Y2Ir4GaSi3 (P-4m2); ML-r2SCAN; predicted bandgap energy: 0.00 eV
Pt(001) on Ti2N(111) (anti-rutile structure); ML-r2SCAN+rVV10 (remark: this method failed a lab check); work of separation: 4.70 J/m²
BaAu2Te2 (Pnma), (201) slab, from the bulk band edges; ML-r2SCAN+rVV10; ionization potential (IP): 4.27 eV
MgS (Fm-3m), Al on Mg's site; ML-r2SCAN with HSE06 band edges (remark: further charges may be stable); (0/+) thermodynamic transition level above the valence band edge: 3.55 eV
crystalline W3AlN4 gate on amorphous HfO2; ML-r2SCAN (remark: a learned potential made the glass; this method failed a lab check); gate electrode EWF: 4.20 eV
Cu13C3Ge2 (P-6m2), (10-10) slab; ML-RPBE; E_ads of OH (RPBE): -0.07 eV
Cs3Ge2I7 (I4/mmm); ML-r2SCAN+rVV10; predicted bandgap energy: 0.91 eV
KCrOF4 (P-1), 300 K; ML-r2SCAN+U; phonon thermal conductivity of the isotopically pure crystal: 0.96 W/mK
In3AlP4 (P-43m); ML-r2SCAN+rVV10; average linear thermal expansivity at room temperature: 4.4 ppm/°C
FrCdI3 (P63/mmc), oxygen dopant on an iodine site, under the most favorable growth conditions for the defect; ML-r2SCAN+rVV10 with HSE06 band edges (remark: further charges may be stable); E_form (EF at midgap): 1.84 eV
ScIn4N5 (Pnnm), native nitrogen interstitial; ML-HSE06 (remark: further charges may be stable); (−/0) thermodynamic transition level above the valence band edge: 1.50 eV
Ti3Rh2B6 (Cmmm); ML-r2SCAN; shear modulus: 174 GPa
Lu3Pt2O7 (Cmc21); ML-r2SCAN; predicted bandgap energy: 0.00 eV
BaLaAuTeSe2 (Cmcm); ML-r2SCAN+rVV10; hole mass: 0.58 m0
Al2O3-Ta2O5-GeO2 glass (molar ratio 69.7:13.8:16.5); ML-r2SCAN (remark: a learned potential made the glass); static k value: 10.0
CrCO3 (Pnma); ML-HSE06; predicted bandgap energy: 3.36 eV
UMoC2 (R-3m), (10-14) slab; ML-PBEsol; specific surface energy: 1.91 J/m²
ScAl2Ge2W2 (Pbam); ML-PBEsol; shear modulus: 89 GPa
YAg2 (Imma), (001) slab; ML-RPBE; vacuum work function: 3.54 eV
NaAgIrH6 (P-43m); ML-r2SCAN; formation enthalpy: -0.12 eV per atom
TeO2–Nb2O5–Bi2O3 glass (69.3 mol% TeO2, 20.3 mol% Nb2O5, 10.5 mol% Bi2O3); ML-r2SCAN (remark: a learned potential made the glass); static k value: 25.9
YTiNb2S6 (P6322); ML-r2SCAN; resistivity ρ at 300 K: 85 micro-ohm cm
S65As19Te9Ge7 glass; ML-r2SCAN+D3 (remark: a learned potential made the glass); formation energy E_f: -0.05 eV per atom
ZrO2–HfO2–Sc2O3 glass (42.1 mol% ZrO2, 40.9 mol% HfO2, 17 mol% Sc2O3); ML-r2SCAN+rVV10 (remark: a learned potential made the glass); mass density: 6.55 g/cm3
In2O3 (Ia-3), chlorine dopant on an oxygen site, under the most favorable growth conditions for the defect; ML-r2SCAN with HSE06 band edges (remark: further charges may be stable); E_form (EF at midgap): 0.30 eV
CsRbNpO4 (I4mm); ML-r2SCAN+U; shear modulus: 27.8 GPa
In2O3-SnO2-Ga2O3 glass (44.7 mol% In2O3 and 6.8 mol% Ga2O3, balance SnO2); ML-r2SCAN+rVV10 (remark: a learned potential made the glass); ΔEf: -1.79 eV per atom
RbHgAlF6 (P312); ML-r2SCAN; hole mass: 16.4 m0
GaAlS2 (C2/c); ML-DD-r2SCANH with spin-orbit coupling; predicted bandgap energy: 2.56 eV
Hf2VCr3 (Pm); ML-r2SCAN; predicted bandgap energy: 0.00 eV
GaAs/AlxGa1−xSb (x = 0.4375) interface grown on GaP(001); ML-HSE06 + spin-orbit coupling (remark: this method failed a lab check); conduction-band edge of the second layer above that of the first layer: -0.42 eV
Sr7SnTa32O88 (P312); ML-r2SCAN; electronic part of the relative permittivity at the r²SCAN level: 4.28